Task: estimate the ML-r²SCAN+rVV10 shifted to the HSE06 gap result for K2BiScSe4 (space group P2/m).
Answer: E$_{onset}$ (direct absorption, α = 1/μm) 2.75 eV

Task: estimate the ML-r²SCAN+U shifted to the HSE06 gap result for Na3Lu(PO4)2 (space group C2/c).
Answer: E$_{onset}$ (direct absorption, α = 1/μm) 7.49 eV

Q: What does ML-r²SCAN shifted to the HSE06 gap give for Cs2IrS3O12 (space group C2/m)?
A: The E$_{onset}$ (direct absorption, α = 1/μm) is 1.96 eV.

Task: estimate the ML-r²SCAN shifted to the HSE06 gap result for Ni$_{7}$(HVO$_{4}$)$_{4}$(VO$_{4}$)$_{2}$ (space group P$\bar{1}$, No. 2).
Answer: E$_{onset}$ (direct absorption, α = 1/μm) 3.88 eV

Task: estimate the ML-r²SCAN shifted to the HSE06 gap result for Ca$_{3}$Si$_{6}$O$_{9}$N$_{4}$ (space group P1, No. 1).
Answer: E$_{onset}$ (direct absorption, α = 1/μm) 6.35 eV

Task: estimate the ML-r²SCAN+rVV10 shifted to the HSE06 gap result for MgInCrS4 (space group Imma).
Answer: E$_{onset}$ (direct absorption, α = 1/μm) 2.92 eV

Task: estimate the ML-r²SCAN shifted to the HSE06 gap result for In$_{3}$O$_{4}$F (space group Cmcm, No. 63).
Answer: E$_{onset}$ (direct absorption, α = 1/μm) 3.32 eV

Q: What does ML-r²SCAN+U shifted to the HSE06 gap give for LaWH$_{6}$ (space group P$\bar{6}$, No. 174)?
A: The E$_{onset}$ (direct absorption, α = 1/μm) is 2.36 eV.

Task: estimate the ML-r²SCAN+rVV10 shifted to the HSE06 gap result for C$_{16}$H$_{20}$Cl$_{10}$O$_{4}$Cr$_{2}$Bi (space group P$\bar{1}$, No. 2).
Answer: E$_{onset}$ (direct absorption, α = 1/μm) 3.40 eV

Task: estimate the ML-r²SCAN+U shifted to the HSE06 gap result for Zn$_{7}$In$_{3}$O$_{24}$ (space group P1, No. 1).
Answer: E$_{onset}$ (direct absorption, α = 1/μm) 2.45 eV

Q: What does ML-r²SCAN shifted to the HSE06 gap give for Li$_{4}$PdSb$_{2}$S$_{8}$ (space group P$\bar{1}$, No. 2)?
A: The E$_{onset}$ (direct absorption, α = 1/μm) is 2.74 eV.

Q: What does ML-r²SCAN+U shifted to the HSE06 gap give for KVO(AsO$_{4}$) (space group P2$_{1}$2$_{1}$2$_{1}$, No. 19)?
A: The E$_{onset}$ (direct absorption, α = 1/μm) is 4.09 eV.

Task: estimate the ML-r²SCAN shifted to the HSE06 gap result for NaPaO2(CO3) (space group P63/mmc).
Answer: E$_{onset}$ (direct absorption, α = 1/μm) 5.44 eV

Task: estimate the ML-r²SCAN shifted to the HSE06 gap result for LiGeF$_{3}$ (space group R3c, No. 161).
Answer: E$_{onset}$ (direct absorption, α = 1/μm) 6.15 eV

Task: estimate the ML-r²SCAN shifted to the HSE06 gap result for SrNi(CO$_{3}$)F$_{2}$ (space group Pbcm, No. 57).
Answer: E$_{onset}$ (direct absorption, α = 1/μm) 5.86 eV

Q: What does ML-r²SCAN+rVV10 shifted to the HSE06 gap give for P$_{3}$SeBr$_{4}$I$_{3}$ (space group P3m1, No. 156)?
A: The E$_{onset}$ (direct absorption, α = 1/μm) is 2.52 eV.

Q: What does ML-r²SCAN shifted to the HSE06 gap give for Sr5(PO4)3I (space group P63/m)?
A: The E$_{onset}$ (direct absorption, α = 1/μm) is 6.34 eV.

Q: What does ML-r²SCAN+rVV10 shifted to the HSE06 gap give for monoclinic K$_{2}$TeCl$_{6}$?
A: The E$_{onset}$ (direct absorption, α = 1/μm) is 3.67 eV.

Task: estimate the ML-r²SCAN+U shifted to the HSE06 gap result for Sc$_{3}$MnO$_{6}$ (space group Cmc2$_{1}$, No. 36).
Answer: E$_{onset}$ (direct absorption, α = 1/μm) 2.80 eV

Task: estimate the ML-r²SCAN+rVV10 shifted to the HSE06 gap result for FrK$_{3}$ZnBi$_{2}$ (space group P6$_{3}$/mmc, No. 194).
Answer: E$_{onset}$ (direct absorption, α = 1/μm) 1.32 eV

Q: What does ML-r²SCAN shifted to the HSE06 gap give for YF$_{4}$ (space group C2/m, No. 12)?
A: The E$_{onset}$ (direct absorption, α = 1/μm) is 4.75 eV.

Task: estimate the ML-r²SCAN shifted to the HSE06 gap result for H$_{2}$Cr$_{4}$O$_{13}$ (space group Pc, No. 7).
Answer: E$_{onset}$ (direct absorption, α = 1/μm) 3.49 eV

Task: estimate the ML-r²SCAN+rVV10 shifted to the HSE06 gap result for Na$_{2}$USnTe$_{4}$ (space group P2/m, No. 10).
Answer: E$_{onset}$ (direct absorption, α = 1/μm) 1.34 eV

Q: What does ML-r²SCAN shifted to the HSE06 gap give for ordered Na$_{4}$La$_{3}$ScSe$_{3.2}$S$_{4.8}$ (space group R$\bar{3}$m, No. 166)?
A: The E$_{onset}$ (direct absorption, α = 1/μm) is 2.98 eV.

Task: estimate the ML-r²SCAN shifted to the HSE06 gap result for BaEu2O4 (space group Cmcm).
Answer: E$_{onset}$ (direct absorption, α = 1/μm) 3.35 eV

Q: What does ML-r²SCAN+rVV10 shifted to the HSE06 gap give for Mg2TiCN4 (space group Cm)?
A: The E$_{onset}$ (direct absorption, α = 1/μm) is 2.88 eV.

Q: What does ML-r²SCAN+rVV10 shifted to the HSE06 gap give for C7H8Cl6O2S (space group P-1)?
A: The E$_{onset}$ (direct absorption, α = 1/μm) is 4.57 eV.

Q: What does ML-r²SCAN shifted to the HSE06 gap give for Sc$_{2}$MoO$_{6}$ (space group R$\bar{3}$c, No. 167)?
A: The E$_{onset}$ (direct absorption, α = 1/μm) is 3.54 eV.

Q: What does ML-r²SCAN+rVV10 shifted to the HSE06 gap give for Fr$_{3}$I$_{2}$Cl (space group P$\bar{3}$m1, No. 164)?
A: The E$_{onset}$ (direct absorption, α = 1/μm) is 4.65 eV.

Task: estimate the ML-r²SCAN+rVV10 shifted to the HSE06 gap result for SrSnSe2 (space group Pmn21).
Answer: E$_{onset}$ (direct absorption, α = 1/μm) 1.16 eV

Q: What does ML-r²SCAN+U shifted to the HSE06 gap give for Ba$_{4}$Ni$_{3}$Mo$_{7}$Pb$_{3}$O$_{33}$ (space group P6$_{3}$/m, No. 176)?
A: The E$_{onset}$ (direct absorption, α = 1/μm) is 3.41 eV.

Q: What does ML-r²SCAN shifted to the HSE06 gap give for Nb2P4O15 (space group P-1)?
A: The E$_{onset}$ (direct absorption, α = 1/μm) is 4.89 eV.